Estimated by a model fitted to DFT

With ML-estimated r²SCAN+rVV10, we obtain for YbSi2(10-11) grown on hexagonal NbN(10-12) an ideal work of separation (W_sep) of 2.98 J/m^2.

With ML-estimated r²SCAN+rVV10, we obtain for NdMg2(110) grown on PtS2(0001) (remark: this method failed a lab check: work of separation) an ideal work of separation (W_sep) of 2.11 J/m^2.

With ML-estimated r²SCAN+rVV10, we obtain for P4/nmm LaCuOSe(100) on I-42d CuInSe2(110) an ideal work of separation (W_sep) of 0.52 J/m^2.

Calculations on MoC(11-20) grown on Ni2Si(101) with ML-estimated r²SCAN+rVV10 yield an ideal work of separation (W_sep) of 4.03 J/m^2.

Calculations on Yb3Si5(10-11) grown on Ni(100) with ML-estimated r²SCAN+rVV10 yield an ideal work of separation (W_sep) of 3.76 J/m^2.

Calculations on I-42d CdGeAs2(100) on Ibam SiSe2(010) with ML-estimated r²SCAN+rVV10 yield an ideal work of separation (W_sep) of 0.29 J/m^2.

Calculations on ZnSe(111)A grown on SrAgP(10-10) with ML-estimated r²SCAN+rVV10 yield an ideal work of separation (W_sep) of 0.66 J/m^2.

With ML-estimated r²SCAN+rVV10, we obtain for VIr3(111) grown on TbHg(111) an ideal work of separation (W_sep) of 3.68 J/m^2.

Calculations on ZrRh3(111) grown on TaP(001) with ML-estimated r²SCAN+rVV10 yield an ideal work of separation (W_sep) of 5.15 J/m^2.

With ML-estimated r²SCAN+rVV10, we obtain for the Nb(110)–Nb-terminated Nb2AlC(0001) (211 MAX type) interface (remark: this method has passed no lab check, and failed one on pairs that react) a separation work of 5.11 J/m^2.

Calculations on Im-3m V(110) on Pnma LaLuO3(001) with ML-estimated r²SCAN+rVV10 (remark: this method failed a lab check: work of separation) yield an ideal work of separation (W_sep) of 2.58 J/m^2.

Calculations on Im-3m Mo(100) on Pnma HfSi(210) with ML-estimated r²SCAN+rVV10 yield an ideal work of separation (W_sep) of 3.91 J/m^2.

With ML-estimated r²SCAN+rVV10, we obtain for Fm-3m AgBr(100) on I4/mmm La2O2Te(103) an ideal work of separation (W_sep) of 0.84 J/m^2.

Calculations on Pnma Pt3Ge2(100) on Fm-3m Pt(110) with ML-estimated r²SCAN+rVV10 yield an ideal work of separation (W_sep) of 3.55 J/m^2.

With ML-estimated r²SCAN+rVV10, we obtain for Zr2Si(211) grown on Tm(10-11) an ideal work of separation (W_sep) of 2.76 J/m^2.

Calculations on Ni(111) grown on LuIr2(111) with ML-estimated r²SCAN+rVV10 yield an ideal work of separation (W_sep) of 3.97 J/m^2.

With ML-estimated r²SCAN+rVV10, we obtain for Cu(111) grown on MoC(11-20) an ideal work of separation (W_sep) of 3.37 J/m^2.

With ML-estimated r²SCAN+rVV10, we obtain for CrB(010) grown on TaN(11-20) (P-6m2) an ideal work of separation (W_sep) of 5.21 J/m^2.

Calculations on Ru(10-11) grown on MoP(0001) with ML-estimated r²SCAN+rVV10 yield an ideal work of separation (W_sep) of 5.87 J/m^2.

Calculations on Ta3Al2C(100) grown on Sc4C3(100) with ML-estimated r²SCAN+rVV10 (remark: this method failed a lab check: work of separation) yield an ideal work of separation (W_sep) of 3.65 J/m^2.

With ML-estimated r²SCAN+rVV10, we obtain for P6/mmm ThIr5(10-10) on P-1 HfZrO4(001) [baddeleyite (001)] (remark: this method failed a lab check: work of separation) an ideal work of separation (W_sep) of 2.37 J/m^2.

Calculations on Pt3Te4(0001) grown on GeS(100) with ML-estimated r²SCAN+rVV10 (remark: this method failed a lab check: work of separation) yield an ideal work of separation (W_sep) of 0.39 J/m^2.

Calculations on bcc W(111) grown on HfMo2(100) with ML-estimated r²SCAN+rVV10 yield an ideal work of separation (W_sep) of 5.9 J/m^2.

With ML-estimated r²SCAN+rVV10, we obtain for P63/mmc Pm(0001) on P63/mmc Ti3Al(0001) an ideal work of separation (W_sep) of 2.81 J/m^2.